Within ML-r²SCAN and HSE06, In₅Gd₃O₁₂ (space group Ia-3d, cubic) is found to have a birefringence of 0.000.
Within ML-r²SCAN and HSE06, Mg2AlCr3Te8 (space group R-3m) is found to have a birefringence of 0.078.
TaZrLuO₆ (space group P2₁/c, monoclinic) was studied in ML-HSE06, of the electrons alone, at long wavelengths, where its birefringence equals 0.084.
Within ML-r²SCAN and r²SCAN+rVV10, Sr6Ca2Mg3HgP8 (space group Cmc21) is found to have a birefringence of 0.051.
Sr₈Ga₆B₆WSeO₃₂ (space group I-43m, cubic) was studied in ML-HSE06, where its birefringence equals 0.001.
BaTi2O5 (space group Pnma) was studied in ML-r²SCANh, of the electrons alone, at long wavelengths, where its birefringence equals 0.089.
Within ML-r²SCAN+rVV10 and HSE06, TlCuSeO₅H (space group P2₁/m, monoclinic) is found to have a birefringence of 0.084.
Within ML-HSE06, Ba8Cu4MoO15 (space group R3m) is found to have a birefringence of 0.073.
Within ML-r²SCAN and HSE06, Lu₂Mo₃O₁₂ (lutetium molybdate) (space group P-42₁m, tetragonal) is found to have a birefringence of 0.024.
Within ML-r2SCAN, BaH₂ (barium dihydride) (space group Pnma, orthorhombic) is found to have a birefringence of 0.040.
ZnCd₂Te₃ (space group Cc, monoclinic) was studied in ML-HSE06, where its birefringence equals 0.010.
Within ML-HSE06, PbSHBr (space group C2/m, monoclinic) is found to have a birefringence of 0.196.
Ge2Lu2As4O13 (space group Pba2) was studied in ML-HSE06, of the electrons alone, at long wavelengths, where its birefringence equals 0.045.
FeInGeSe4 (space group I-4) was studied in ML-r²SCAN and r²SCAN+rVV10, where its birefringence equals 0.107.
Within ML-r²SCAN and r²SCAN+rVV10, ordered AgIn₀.₅Al₀.₅Te₂ (space group I-4, tetragonal) is found to have a birefringence of 0.013.
Within ML-HSE06, Hg₅Ca₂Se₂ClF₉ (space group Pc, monoclinic) is found to have a birefringence of 0.215.
Within ML-HSE06, ZnCsAs (space group P4/nmm, tetragonal) is found to have a birefringence of 0.555.
Ca5CuO6 (space group C2/m) was studied in ML-r²SCAN and HSE06, where its birefringence equals 0.040.
Within ML-r²SCAN, of the electrons alone, at long wavelengths, TiScBiBaO₆ (space group Pmc2₁, orthorhombic) is found to have a birefringence of 0.081.
Al₄Mn₂Si₅S₁₈ (space group Cccm, orthorhombic) was studied in ML-r²SCAN+U and HSE06, where its birefringence equals 0.087.
Within ML-r²SCAN+U and HSE06, CrAg₂F₅ (space group Immm, orthorhombic) is found to have a birefringence of 0.056.
Na3Sc2RhO6 (space group C2/m) was studied in ML-r²SCAN, of the electrons alone, at long wavelengths, where its birefringence equals 0.355.
Within ML-HSE06, TaInCa₂P₄ (space group Pmn2₁, orthorhombic) is found to have a birefringence of 0.248.
Within ML-PBEsol+U, Fe₂Bi₂O₅ (space group Cc, monoclinic) is found to have a birefringence of 0.191.